ML estimates (not first-principles results).

With ML-r²SCAN, we obtain for Ga$_8$Fe$_2$Sm (#55) an ε$_2$^inter(2 eV) of 30.1. With ML-r²SCAN, we obtain for Zn$_4$ZrEr (#155) an ε$_2$^inter(2 eV) of 13.2. Calculations on Ca2LaGa12Cu14Ni3 (Ibam) with ML-r²SCAN yield an ε$_2$^inter(2 eV) of 16.4. With ML-r²SCAN, we obtain for MgPtSc (Cmcm) an ε$_2$^inter(2 eV) of 14.3. Calculations on InPt$_4$Sc$_3$ (#123) with ML-r²SCAN yield an ε$_2$^inter(2 eV) of 6.53. With ML-r²SCAN, we obtain for SiIrIn (Pnma) an ε$_2$^inter(2 eV) of 13.3. With ML-r²SCAN, we obtain for AlCoCr$_4$B$_4$ (#25) an ε$_2$^inter(2 eV) of 23.4. Calculations on Pt$_4$TiSc$_3$ (#123) with ML-r²SCAN yield an ε$_2$^inter(2 eV) of 7.8. With ML-r²SCAN, we obtain for IrSrAs (#189) an ε$_2$^inter(2 eV) of 11.6. Calculations on AgHfNi$_2$ (#225) with ML-r²SCAN yield an ε$_2$^inter(2 eV) of 15.6. Calculations on RhPd$_2$Ba$_2$ (#166) with ML-r²SCAN+rVV10 yield an ε$_2$^inter(2 eV) of 12.8. With ML-r²SCAN, we obtain for Rh$_5$Ir$_2$Ba (#71) an ε$_2$^inter(2 eV) of 25.4. With ML-r²SCAN, we obtain for InCuRh$_2$B (#123) an ε$_2$^inter(2 eV) of 15.3. Calculations on Pd$_6$Hg$_4$Ce$_2$Ca$_3$ (#11) with ML-r²SCAN yield an ε$_2$^inter(2 eV) of 13.7. With ML-r²SCAN, we obtain for Ru$_6$ThY$_2$ (#15) an ε$_2$^inter(2 eV) of 30.7. With ML-r²SCAN, we obtain for W$_2$TiSc$_4$Zr$_2$C$_9$ (#38) an ε$_2$^inter(2 eV) of 14.7. With ML-r²SCAN, we obtain for Ir$_3$Ru$_2$La$_2$B$_4$ (#69) an ε$_2$^inter(2 eV) of 17.3. Calculations on Si$_6$Zn$_5$ (#65) with ML-r²SCAN yield an ε$_2$^inter(2 eV) of 17.2. With ML-r²SCAN, we obtain for Al$_3$MoZr$_2$ (#166) an ε$_2$^inter(2 eV) of 19.1. Calculations on Nb$_2$O$_3$N (#44) with ML-r²SCAN yield an ε$_2$^inter(2 eV) of 1.86. Calculations on Cu$_4$Co$_8$Zn$_3$Hf$_3$K$_4$ (#15) with ML-r²SCAN yield an ε$_2$^inter(2 eV) of 16.9. Calculations on IrY$_6$Sr$_2$ (#225) with ML-r²SCAN yield an ε$_2$^inter(2 eV) of 13.4. Calculations on Au$_2$SnNb$_2$Sc$_2$Zr (#99) with ML-r²SCAN yield an ε$_2$^inter(2 eV) of 19.5. With ML-r²SCAN, we obtain for RuIr$_2$YbSr$_2$ (#47) an ε$_2$^inter(2 eV) of 16.1. Calculations on Mn5Ga3Co (P312) with ML-r²SCAN yield an ε$_2$^inter(2 eV) of 18.4. With ML-r²SCAN, we obtain for Ti$_4$Pd$_3$Au (#139) an ε$_2$^inter(2 eV) of 14.3. Calculations on Zn$_2$Co (#62) with ML-r²SCAN yield an ε$_2$^inter(2 eV) of 21.7. Calculations on Be$_2$Pd$_2$Mg (#127) with ML-r²SCAN yield an ε$_2$^inter(2 eV) of 10.9. Calculations on BeHf$_2$YP$_3$ (#229) with ML-r²SCAN yield an ε$_2$^inter(2 eV) of 10.7. Calculations on PtPd$_2$Mg$_8$ (#71) with ML-r²SCAN yield an ε$_2$^inter(2 eV) of 8.3. With ML-r²SCAN, we obtain for GaNi6As2PPd (Fm-3m) an ε$_2$^inter(2 eV) of 16.6. With ML-r²SCAN, we obtain for Zr$_5$VB$_3$ (#12) an ε$_2$^inter(2 eV) of 18.3.